Learned estimates of DFT results for known or invented materials (not calculations):

## amorphous Mg$_{0.46}$Si$_{0.26}$Ta$_{0.22}$Sc$_{0.06}$O$_{0.93}$N$_{0.46}$
ML-HSE06 results
remark: a learned potential made the glass
estimated gap with tail states: 3.87 eV

## amorphous Se19Si5Sb10Te66
ML-HSE06 results
remark: a learned potential made the glass
estimated gap without tail states: 1.28 eV

## amorphous As$_{33}$Se$_{28}$Ga$_{21}$Si$_{18}$
ML-r²SCAN+D3 results
remark: a learned potential made the glass
estimated gap without tail states: 1.71 eV

## amorphous Sb45Y34La21 oxynitride with 31% N
ML-HSE06 results
remark: a learned potential made the glass
estimated gap with tail states: 3.13 eV

## amorphous Se$_{46}$Ga$_{22}$Ge$_{21}$Si$_{11}$
ML-HSE06 results
remark: a learned potential made the glass
estimated gap without tail states: 2.04 eV

## amorphous Y$_{2}$O$_{3}$-Al$_{2}$O$_{3}$-La$_{2}$O$_{3}$-SiO$_{2}$ (20 mol% Al$_{2}$O$_{3}$, 18.2 mol% SiO$_{2}$ and 10.9 mol% La$_{2}$O$_{3}$, balance Y$_{2}$O$_{3}$)
ML-HSE06 results
remark: a learned potential made the glass
estimated gap with tail states: 5.21 eV

## amorphous Te$_{54}$Ge$_{46}$
ML-r²SCAN+D3 results
remark: a learned potential made the glass
estimated gap without tail states: 0.95 eV

## amorphous Si$_{0.61}$Y$_{0.28}$Sc$_{0.11}$O$_{0.98}$N$_{0.55}$
ML-r2SCAN results
remark: a learned potential made the glass
estimated gap with tail states: 3.41 eV

## amorphous As45Si18Ge3S34
ML-r²SCAN+D3 results
remark: a learned potential made the glass
estimated gap without tail states: 1.81 eV

## amorphous Ge19Se65S16
ML-r²SCAN+D3 results
remark: a learned potential made the glass
estimated gap without tail states: 1.86 eV

## amorphous Sb28Se72
ML-HSE06 results
remark: a learned potential made the glass
estimated gap without tail states: 1.38 eV

## amorphous Ge$_{0.95}$Ta$_{0.05}$O$_{1.42}$N$_{0.4}$
ML-r2SCAN results
remark: a learned potential made the glass
estimated gap with tail states: 2.65 eV

## amorphous Si$_{0.79}$La$_{0.21}$O$_{1.76}$N$_{0.09}$
ML-r2SCAN results
remark: a learned potential made the glass
estimated gap with tail states: 3.97 eV

## amorphous Si62Ta28Y10 oxynitride with 30% N
ML-HSE06 results
remark: a learned potential made the glass
estimated gap with tail states: 3.59 eV

## amorphous SiO$_{2}$-La$_{2}$O$_{3}$-TiO$_{2}$ (25 mol% La$_{2}$O$_{3}$ and 11.2 mol% TiO$_{2}$, balance SiO$_{2}$)
ML-HSE06 results
remark: a learned potential made the glass
estimated gap with tail states: 5.03 eV

## amorphous Si81La19 oxynitride with 17% N
ML-HSE06 results
remark: a learned potential made the glass
estimated gap with tail states: 4.75 eV

## amorphous As$_{51}$Se$_{42}$Sb$_{7}$
ML-r²SCAN+D3 results
remark: a learned potential made the glass
estimated gap without tail states: 1.50 eV

## amorphous Se$_{68}$As$_{20}$Te$_{12}$
ML-HSE06 results
remark: a learned potential made the glass
estimated gap without tail states: 1.88 eV

## amorphous SiO$_{2}$-Al$_{2}$O$_{3}$-MgO (25 mol% Al$_{2}$O$_{3}$ and 17.5 mol% MgO, balance SiO$_{2}$)
ML-r2SCAN results
remark: a learned potential made the glass
estimated gap with tail states: 4.39 eV

## amorphous Si$_{0.68}$La$_{0.32}$O$_{1.16}$N$_{0.45}$
ML-HSE06 results
remark: a learned potential made the glass
estimated gap with tail states: 4.46 eV

## amorphous S$_{50}$As$_{27}$Ge$_{13}$Ga$_{10}$
ML-HSE06 results
remark: a learned potential made the glass
estimated gap without tail states: 2.33 eV

## amorphous Se$_{26}$Ga$_{22}$Si$_{21}$S$_{19}$As$_{12}$
ML-r²SCAN+D3 results
remark: a learned potential made the glass
estimated gap without tail states: 1.96 eV

## amorphous La66Sc15Sb11Ta8 oxide
ML-HSE06 results
remark: a learned potential made the glass
estimated gap with tail states: 4.74 eV

## amorphous Si81Y12Al7 oxide
ML-r2SCAN results
remark: a learned potential made the glass
estimated gap with tail states: 4.88 eV

## amorphous Si70Ta19Y11 oxynitride with 6% N
ML-r2SCAN results
remark: a learned potential made the glass
estimated gap with tail states: 3.45 eV

## amorphous Al$_{0.64}$Si$_{0.36}$O$_{1.56}$N$_{0.08}$
ML-r2SCAN results
remark: a learned potential made the glass
estimated gap with tail states: 3.91 eV

## amorphous Si$_{0.6}$Al$_{0.3}$Sr$_{0.1}$O$_{1.43}$N$_{0.21}$
ML-r2SCAN results
remark: a learned potential made the glass
estimated gap with tail states: 3.82 eV

## amorphous Al$_{2}$O$_{3}$-SiO$_{2}$-Y$_{2}$O$_{3}$ (45.1 mol% Al$_{2}$O$_{3}$ and 5.3 mol% Y$_{2}$O$_{3}$, balance SiO$_{2}$)
ML-r2SCAN results
remark: a learned potential made the glass
estimated gap with tail states: 4.44 eV

## amorphous Ge29As21S45Sb5
ML-HSE06 results
remark: a learned potential made the glass
estimated gap without tail states: 2.13 eV

## amorphous Ta72S20Al8 oxide
ML-HSE06 results
remark: a learned potential made the glass
estimated gap with tail states: 4.60 eV

## amorphous Mg60S32Al8 oxide
ML-r2SCAN results
remark: a learned potential made the glass
estimated gap with tail states: 4.16 eV

## amorphous TiO$_{2}$-SiO$_{2}$ (47 mol% SiO$_{2}$, balance TiO$_{2}$)
ML-HSE06 results
remark: a learned potential made the glass
estimated gap with tail states: 4.36 eV